ML-DFT (r2SCAN) predicts that cubic AlCo$_{4}$Sc (F-43m, #216) has a Drude plasma energy ħΩ_p of 3.97 eV.
ML-DFT (r2SCAN) gives tetragonal Ga$_{2}$Co$_{2}$La (I4/mmm, #139) a Drude plasma energy ħΩ_p of 2.59 eV.
ML-DFT (r2SCAN) predicts that SnPt3In (Pnma) has a Drude plasma energy ħΩ_p of 4.28 eV.
ML-DFT (r2SCAN) predicts that tetragonal CuPtLa$_{2}$ (P4/mmm, #123) has a Drude plasma energy ħΩ_p of 5.14 eV.